Properties predicted by machine learning for materials that may not exist:

Calculations on the 1L-PtTe2/Pd(111) interface with ML-r²SCAN+rVV10 with HSE06 band edges (remark: this method failed a lab check) yield a barrier height Φ_Bn of 1.03 eV. Calculations on S84Te11Ga5 glass with an ML model of a learned potential yield a ρ of 2.66 g/cm^3. With ML-PBEsol+SOC, we obtain for SrNiIn (space group P4/nbm) a room-temperature resistivity of 32.6 micro-ohm cm. With ML-r²SCAN+rVV10 with HSE06 band edges, we obtain for TiC(100) [Fm-3m]/SrCaSi(100) [Pnma] (remark: this method failed a lab check) a barrier height Φ_Bn of 0.78 eV. With ML-r²SCAN+rVV10 with HSE06 band edges, we obtain for the 1L-WS2/NiAl(110) interface (remark: this method failed a lab check) a barrier height Φ_Bn of 0.68 eV. With ML-DFT-HSE06, we obtain for an In dopant on a Cd site in CdV2O6 (space group C2/m, monoclinic) (remark: further charges may be stable) a (+/0) donor level above the valence band of 2.76 eV. With ML-DFT-r2SCAN, we obtain for SrMgCoH4 (space group P2_13, cubic) an optical dielectric constant of 6.34. Calculations on CuCaUS4 (space group Imma) with ML-r²SCAN+rVV10 yield an estimated band gap of 0.46 eV. Calculations on LiRaBS3 (space group P2_1/c, monoclinic) with ML-DFT-r2SCAN yield an estimated band gap of 2.78 eV. With ML-DFT-r2SCAN, we obtain for Mn2ZnGa (space group I-4m2, tetragonal) a shear modulus of 54 GPa. With ML-DFT-r2SCAN, we obtain for amorphous La71Ti24Co5 (remark: a learned potential made the glass) an energy of formation from the elements of 0.15 eV atom⁻¹. Calculations on a solid solution of calcium in aluminum at a temperature of 700 K with ML-DFT-r2SCAN yield a grain boundary segregation free energy of -1.07 eV. Calculations on the (102) surface of LaNi2GeP (space group P4/nmm, tetragonal) with ML-r²SCAN+rVV10 yield a work function Φ of 3.82 eV. Calculations on amorphous Cu65Si35 oxide with ML-r²SCAN+rVV10 (remark: a learned potential made the glass) yield an energy of formation from the elements of -1.98 eV atom⁻¹. Calculations on the (10-14) surface of ScAlO3 (space group R-3c, rhombohedral) with ML-r²SCAN+rVV10 yield an ionization energy of 7.04 eV. With ML-DFT-r2SCAN, we obtain for GeIr2Al2 (space group I4/mmm) an ω_p of 5.35 eV.